Values estimated by a neural network for possibly hypothetical materials.

Crystal  Space group  Functional  Remark  Result
CaMoO₄ (112) with a Cu₃Au (111) overlayer  -  ML-r2SCAN+rVV10  this method failed a lab check  work of separation 0.64 J/m^2
lithium scandium sulfide (Li₅ScS₄)  Immm, orthorhombic  ML-r2SCAN+rVV10  -  directionally averaged lattice thermal conductivity κ_l at room temperature for a monoisotopic composition (Peierls–Boltzmann equation, r2SCAN) 5.2 W/m-K